Rh3Ir12Hg (space group #123)
functional: ML-r2SCAN meta-GGA
estimated band gap: 0.00 eV